Machine-learning estimates, not calculations

| Crystal | Theory | Remark | Result |
|---|---|---|---|
| YP(100) [Fm-3m] on InSe(0001) [R3m] | ML-r2SCAN+rVV10 | this method failed a lab check: work of separation | ideal work of separation (W_sep) 0.4 J/m² |
| HgCdTe2(112) [P-4m2] [zincblende (110)] on Cu3VS4(110) [P-43m] | ML-r2SCAN+rVV10 | - | ideal work of separation (W_sep) 0.6 J/m² |
| TbMg(110) [Pm-3m] on NdGa2(0001) [P6/mmm] | ML-r2SCAN+rVV10 | - | ideal work of separation (W_sep) 2 J/m² |
| YRh2(110) [Fd-3m] on Sr2B2O5(001) [P21/c] | ML-r2SCAN+rVV10 | this method failed a lab check: work of separation | ideal work of separation (W_sep) 1.5 J/m² |
| P63/mmc Co(0001) on R32 Ni3Se2(10-11) | ML-r2SCAN+rVV10 | - | ideal work of separation (W_sep) 2.2 J/m² |
| Fm-3m Ac(100) on I4/mmm Sr2TiO4(110) | ML-r2SCAN+rVV10 | this method failed a lab check: work of separation | ideal work of separation (W_sep) 1.2 J/m² |
| Ni(001) on W2C(101) (ζ-Fe2N structure) | ML-r2SCAN+rVV10 | this method has passed no lab check, and failed one on pairs that react | separation work 4.5 J/m² |
| Co(0001) on TaN(001) (rock salt structure) | ML-r2SCAN+rVV10 | this method has passed no lab check, and failed one on pairs that react | separation work 3.9 J/m² |